| formula | space group | system | functional | ionization energy [eV] |
|---|---|---|---|---|
| Al2VS4 | C2/m | (001) slab, from the bulk band edges | ML-HSE06 hybrid DFT | 5.73 |